Crystal & Symmetry & System & Theory & Result \\
\hline
trigonal Ba$_{2}$NiHfO$_{6}$ & P-3m1, trigonal & at T = 300 K & ML-r2SCAN+U & isotopically pure κ$_{ph}$ 6.5 W/(m·K) \\
tetragonal ThZn$_{4}$P$_{4}$ (110) & P4$_{2}$/n, tetragonal & - & ML-DFT-r2SCAN & surface energy per unit area 0.60 J/m2 \\